Properties predicted by machine learning for possibly hypothetical materials.

Formula  Symmetry  Functional  Remark  Result
interface of Cd0.9375Zn0.0625S with InAs, pseudomorphic on InAs(001)  -  ML-HSE06 + SOC  this method failed a lab check  conduction band offset E_c(second layer) − E_c(first layer) -0.42 eV
AgNiWS4  P-1  ML-DD-r2SCANH with spin-orbit coupling  -  predicted VBM–CBM gap 1.15 eV